compound	symmetry	case	method	remark	result
amorphous silicon calcium boron oxynitride (Si0.59Ca0.27B0.14O0.712N0.632)	-	-	ML-r2SCAN with HSE06's shift	a learned potential made the glass; this method failed a lab check	predicted Tauc gap 5.10 eV
La3Ga2Ge3	Cmcm	-	ML-r²SCAN	-	plasma frequency 2.38 eV
Mo2Te3Se	P3m1	Mo and Se on each other's sites, charge: 0	ML-r2SCAN+rVV10	-	energy to exchange two nearby atoms 5.58 eV
rubidium chromium sulfide RbCr3S5	#88	-	ML-r2SCAN and HSE06	-	electronic permittivity 7.22
CsSiIO6	P312	-	ML-r²SCAN	-	electron effective mass 0.77 electron masses
Ni2P8H16C24Br3Cl	#58	-	ML-HSE06	-	predicted band gap 2.83 eV
Mn-Fe-Be compound MnFeBe2	#62	-	ML-r²SCAN	-	plasma frequency 3.44 eV
BeGa2O4	Cc	-	ML-r²SCAN	-	electronic permittivity 3.32